compound, space group, case, theory, result
Fe2WBr2O3F5, Pnma, at T = 300 K, ML-r²SCAN+U, monoisotopic lattice thermal conductivity 1.8 W/m·K
ordered Cd0.2Mg0.8S, P-4m2, temperature: 300, ML-DFT-r2SCAN, direction-averaged phonon thermal conductivity of the isotopically pure crystal at 300 K from the Boltzmann transport equation with r2SCAN 13 W/m·K